Estimated by a model fitted to DFT

cubic ThN(100) with a CsCl-type NdZn(100) overlayer; ML-predicted r2SCAN+rVV10; work of separation: 2.58 J/m²
cubic ZrRu(100) with a B2 ErMg(100) overlayer; ML-predicted r2SCAN+rVV10; work of separation: 3.85 J/m²
Cmce Ga(111) on P-6m2 WC(10-10); ML-predicted r2SCAN+rVV10; work of separation: 2.42 J/m²
Be(0001) on SrO(110) (rock salt structure); ML-predicted r2SCAN+rVV10 (remark: this method failed a lab check: a work of adhesion's change between two substrates); work of separation: 1.65 J/m²